bilayer GeP2S6 by ML-r²SCAN+rVV10 (remark: this method failed a lab check) => separation work 0.259 J/m2
Be5Si2N6 in C2/m by ML-r2SCAN meta-GGA => ε$_s$ 9.8
PtCoO$_2$(11$\bar{2}$0) (delafossite type) covered by Al(111) by ML-r²SCAN+rVV10 (remark: this method failed a lab check) => work of interfacial separation per unit area 3.10 J/m2
amorphous Zr41Si59 by ML-r2SCAN meta-GGA (remark: a learned potential made the glass) => formation energy per atom -0.55 eV per atom
monoclinic CaCu$_3$(As$_2$O$_7$)$_2$ in P2$_1$/c, No. 14 by ML-r2SCAN meta-GGA => effective mass (holes) 13.1 m0
monoclinic Hf$_5$Sn$_7$O$_{24}$ in P2, No. 3, (Hf_Sn + Sn_Hf) defect complex, charge: 0 by ML-r2SCAN meta-GGA => formation energy of a close antisite pair -0.12 eV
amorphous Ge$_{0.21}$Te$_{0.33}$Se$_{0.46}$ by ML-r²SCAN+D3 (remark: a learned potential made the glass) => formation energy per atom -0.06 eV per atom
tetragonal Sr$_2$CdH$_4$F$_2$ in I4/mmm, No. 139 by ML-PBE0 => predicted VBM–CBM gap 3.75 eV